Surrogate-model predictions

With estimated r2SCAN+rVV10, we obtain for tetragonal InBi(001) with a FeB-type TiB(001) overlayer a work of interfacial separation of 2.04 J/m^2.

With estimated r2SCAN+rVV10, we obtain for Co(0001) on HfSiO4(101) (zircon structure) (remark: this method failed a lab check: a work of adhesion's change between two substrates) a work of separation (WoS) of 1.33 J/m^2.

Calculations on P63/mmc RhTe(10-10) on P41212 SiO2(100) with estimated r2SCAN+rVV10 (remark: this method failed a lab check: work of separation) yield a work of interfacial separation of 1.2 J/m^2.

With estimated r2SCAN+rVV10, we obtain for rhombohedral MgTiO3(01-12) with a rhombohedral La4Ti3O12(0001) overlayer a work of interfacial separation of 1.31 J/m^2.

With estimated r2SCAN+rVV10, we obtain for I41md NbAs(001) on Fm-3m ThN(100) a work of interfacial separation of 2.5 J/m^2.

With estimated r2SCAN+rVV10, we obtain for Fd-3m ScNi2(111) on P-3m1 CaZn2As2(0001) (remark: this method failed a lab check: work of separation) a work of interfacial separation of 2.26 J/m^2.

Calculations on cubic YP(100) with a Cu3Au-type NbIr3(111) overlayer with estimated r2SCAN+rVV10 yield a work of interfacial separation of 2.72 J/m^2.

With estimated r2SCAN+rVV10, we obtain for orthorhombic MoP2(010) with a hexagonal Nb2AlC(0001) overlayer a work of interfacial separation of 3.55 J/m^2.

With estimated r2SCAN+rVV10, we obtain for Au(111) on HfO2(101) (tetragonal zirconia structure) (remark: this method failed a lab check: a work of adhesion's change between two substrates) a work of separation (WoS) of 0.71 J/m^2.

Calculations on orthorhombic TlAgTe(100) with an orthorhombic Nb2C(100) overlayer with estimated r2SCAN+rVV10 (remark: this method failed a lab check: work of separation) yield a work of interfacial separation of 2.15 J/m^2.

Calculations on I4/m CsAgO(110) on P-3m1 Sm2O2Se(01-11) with estimated r2SCAN+rVV10 yield a work of interfacial separation of 0.54 J/m^2.

With estimated r2SCAN+rVV10, we obtain for C2/m TaAs2(10-1) on Pnnm PtGe2(110) a work of interfacial separation of 1.15 J/m^2.

Calculations on tetragonal Ba2SnO4(001) with a cubic GaSb(100) overlayer with estimated r2SCAN+rVV10 yield a work of interfacial separation of 1.02 J/m^2.

With estimated r2SCAN+rVV10, we obtain for monoclinic AlNbO4(001) with a cubic YZn(110) overlayer (remark: this method failed a lab check: work of separation) a work of interfacial separation of 1.26 J/m^2.

Calculations on double perovskite Ca3WO6(10-1) with a monoclinic BiScO3(010) overlayer with estimated r2SCAN+rVV10 yield a work of interfacial separation of 1.97 J/m^2.

Calculations on the B-terminated aluminium diboride-structured AlB2(0001)/Pb(001) interface with estimated r2SCAN+rVV10 (remark: this method has passed no lab check, and failed one on pairs that react) yield a work of separation (WoS) of 1.25 J/m^2.

With estimated r2SCAN+rVV10, we obtain for rhombohedral TlErS2(0001) with a TaN(10-10) [P-62m] overlayer (remark: this method failed a lab check: work of separation) a work of interfacial separation of 1.02 J/m^2.

Calculations on monoclinic Bi2In4S9(100) with a B1 HoAs(100) overlayer with estimated r2SCAN+rVV10 (remark: this method failed a lab check: work of separation) yield a work of interfacial separation of 0.58 J/m^2.

With estimated r2SCAN+rVV10, we obtain for tetragonal Pt3Ge(211) with a bcc Cr(100) overlayer a work of interfacial separation of 4.17 J/m^2.

Calculations on P63mc CdSe(10-10) on P42/n Ag4SiO4(101) with estimated r2SCAN+rVV10 yield a work of interfacial separation of 1.04 J/m^2.

With estimated r2SCAN+rVV10, we obtain for Im-3m Li(110) on Fm-3m BaSe(100) (remark: this method failed a lab check: work of separation) a work of interfacial separation of 0.49 J/m^2.

Calculations on Pm-3m CuAu3(110) on P4/mmm MnAl(001) with estimated r2SCAN+rVV10 yield a work of interfacial separation of 3.32 J/m^2.

With estimated r2SCAN+rVV10, we obtain for tetragonal Ba3SiO5(110) with an antifluorite K2Te(111) overlayer a work of interfacial separation of 0.72 J/m^2.

With estimated r2SCAN+rVV10, we obtain for bcc Cr(111) with a 3C-Ag(100) overlayer a work of interfacial separation of 2.59 J/m^2.

With estimated r2SCAN+rVV10, we obtain for Fm-3m CdF2(111) on Fdd2 PtF4(110) a work of interfacial separation of 0.81 J/m^2.

Calculations on hexagonal Co(0001) with a cubic CoSi(100) overlayer with estimated r2SCAN+rVV10 yield a work of interfacial separation of 4.04 J/m^2.

Calculations on cubic HfC(100) with a trigonal PtSe2(0001) overlayer with estimated r2SCAN+rVV10 yield a work of interfacial separation of 0.88 J/m^2.

Calculations on Fm-3m Cu(100) on F-43m CdTe(110) with estimated r2SCAN+rVV10 (remark: this method failed a lab check: work of separation) yield a work of interfacial separation of 1.23 J/m^2.

Calculations on orthorhombic Pd2B(010) with a B2 TmTl(110) overlayer with estimated r2SCAN+rVV10 yield a work of interfacial separation of 2.83 J/m^2.

Calculations on the lithium niobate-structured LiTaO3(11−20)/Bi(0001) interface with estimated r2SCAN+rVV10 (remark: this method failed a lab check: a work of adhesion's change between two substrates) yield a work of separation (WoS) of 0.34 J/m^2.

Calculations on P6/mmm LaCu2(0001) on Pmc21 ScAlN2(100) [wurtzite (11-20)] with estimated r2SCAN+rVV10 (remark: this method failed a lab check: work of separation) yield a work of interfacial separation of 1.85 J/m^2.

With estimated r2SCAN+rVV10, we obtain for P4/nmm CuMnAs(100) on R-3m CuRhO2(10-11) (remark: this method failed a lab check: work of separation) a work of interfacial separation of 2.12 J/m^2.